{"compound": "melt-quenched amorphous Al0.46Zr0.23P0.17Sr0.14O1.715", "method": "ML-r2SCAN+rVV10", "remark": "a learned potential made the glass", "E_form [eV/atom]": -3.23}
{"compound": "melt-quenched amorphous Zn0.53Sn0.37Al0.1O1.42", "method": "ML-r2SCAN+rVV10", "remark": "a learned potential made the glass", "E_form [eV/atom]": -1.82}
{"compound": "melt-quenched amorphous Ge0.1Sb0.57Te0.33", "method": "ML-r2SCAN+rVV10", "remark": "a learned potential made the glass", "E_form [eV/atom]": 0.08}
{"compound": "amorphous W79Cu19Hf2", "method": "ML-r²SCAN", "remark": "a learned potential made the glass", "E_form [eV/atom]": 0.42}
{"compound": "amorphous As33Sb13P54", "method": "ML-r2SCAN+rVV10", "remark": "a learned potential made the glass", "E_form [eV/atom]": 0.11}
{"compound": "melt-quenched amorphous Ge0.22P0.73Se0.05", "method": "ML-r2SCAN+rVV10", "remark": "a learned potential made the glass", "E_form [eV/atom]": 0.05}
{"compound": "amorphous Zn35Si34Zr31 oxide", "method": "ML-r2SCAN+rVV10", "remark": "a learned potential made the glass", "E_form [eV/atom]": -2.82}
{"compound": "melt-quenched amorphous Ta0.69Ga0.31O2.19", "method": "ML-r2SCAN+rVV10", "remark": "a learned potential made the glass", "E_form [eV/atom]": -2.77}
{"compound": "melt-quenched amorphous Ga0.48B0.35Mg0.11Ge0.06O1.475", "method": "ML-r2SCAN+rVV10", "remark": "a learned potential made the glass", "E_form [eV/atom]": -2.25}
{"compound": "amorphous P53Fe47 oxide", "method": "ML-r2SCAN+rVV10", "remark": "a learned potential made the glass", "E_form [eV/atom]": -2.35}
{"compound": "melt-quenched amorphous AlZrSiOxNy (Al:Zr:Si = 53:43:4, O:N = 50:50)", "method": "ML-r2SCAN+rVV10", "remark": "a learned potential made the glass", "E_form [eV/atom]": -2.38}
{"compound": "melt-quenched amorphous Al0.54La0.3Ba0.16O1.42", "method": "ML-r2SCAN+rVV10", "remark": "a learned potential made the glass", "E_form [eV/atom]": -3.39}